Throughout this document, values are a machine-learned model's estimates of what the named functional would produce, not calculations or measurements. Some random noise has been added.

Going by ML-predicted HSE06, the pair binding energy for the Nb_i defect as a nearest neighbour of one Ca atom in place of a host Ge atom in SiGe, ordered as zinc blende (the real alloy is random) (remark: all defects neutral) should be 2.16 eV.
[ML-predicted r2SCAN] The interfacial dopant segregation energy for an extra W atom between lattice sites placed at the YSe-on-Si(001) interface (remark: an idealized interface) is -0.8 eV.
ML-predicted r2SCAN predicts the relaxed interfacial work of separation for a layer of Pd(001) on a substrate of lithiophosphate-type Li3PO4(010) with C at a coverage of 1 ML sandwiched between them (remark: not checked against measurements) to be about 0.0 J/m2.
For a system consisting of the amorphous B0.9Hf0.1O1.55/Si(001) heterointerface hosting Sn on the Si sublattice (remark: an idealized interface; a learned potential made the glass), the ML-predicted r2SCAN interfacial dopant segregation energy is 0.0 eV.
The ML-predicted r2SCAN+rVV10 separation energy per unit area (after relaxation, impurity kept on the side that minimizes the energy) for the Pd(001)/rutile-type RuO2(101) stack with 0.85 ML of Cl between the layers (remark: this method has passed no lab check, and failed one on pairs that react) is 1.39 J/m2.
Question: For a layer of Ni(111) on a substrate of delafossite-type PtCoO2(01-12) with 13.0 atoms of H per square nanometre sandwiched between them (remark: not checked against measurements), what is the work of separation in ML-predicted r2SCAN? Answer: 1.0 J/m2.
Q: What is the ML-predicted r2SCAN+rVV10 relaxed work of separation (cost per unit area of detaching the film, with the impurity on the more favourable face) for KCl(001) (rock salt structure) covered first with B at an areal density of 12.3 nm^-2 and then with Ir(111) (remark: this method failed a lab check: a work of adhesion's change between two substrates)? A: about 0.5 J/m2.
According to ML-predicted r2SCAN, the relaxed work of adhesion for the Cr(110)/orthorhombic perovskite-type YAlO3(001) junction incorporating 9.0 atoms of Cl per square nanometre (remark: not checked against measurements) equals 0.1 J/m2.
The ML-predicted r2SCAN value of the segregation energy (minimum dopant energy over interface sites minus its energy within the semiconductor) for the Ni2Ge/Ge(001) interface with As on a host lattice site (remark: an idealized interface) is about -0.66 eV.
The neutral-pair binding energy obtained with ML-predicted HSE06 for Re occupying one Ge site adjacent to the O_Ge substitutional defect in germanium is about 2.2 eV.
The ML-predicted r2SCAN data give the interface segregation energy (referenced to the dopant inside the semiconductor, negative if the best interface site attracts it) for Ta2Co (relaxed from COD 1524529) on Si(001) with an interstitial Ti atom at the interface (remark: an idealized interface) as -2.30 eV.
The ML-predicted r2SCAN+rVV10 data give the relaxed adhesion energy (work per area to split the interface, minimized over which surface keeps the impurity) for the Ti(0001)-on-bismite-type Bi2O3(-101) interface carrying B at 0.87 monolayer coverage (remark: this method failed a lab check: a work of adhesion's change between two substrates) as 3.4 J/m2.
In this work, the defect binding energy (pair and separate parts all uncharged, positive means bound) for a pair of adjacent defects in hafnon, HfSiO4 comprising Ni occupying one Hf site and Na occupying one Hf site at the ML-predicted HSE06 level is 1.0 eV.
The ML-predicted r2SCAN value of the solute segregation energy (energy with the dopant at its preferred interface site less that with it in the semiconductor) for Ga occupying one Ge site at the interface between Ni2Si and Ge(111) (remark: an idealized interface) is -0.6 eV.
Modelling the Al(001)/rock salt-type NaF(110) junction incorporating B at a coverage of 2/3 ML (remark: this method failed a lab check: a work of adhesion's change between two substrates) with ML-predicted r2SCAN+rVV10, one finds that the work of adhesion (energy per area to part the interface into relaxed surfaces, leaving the impurity where the energy is lower) is 0.43 J/m2.
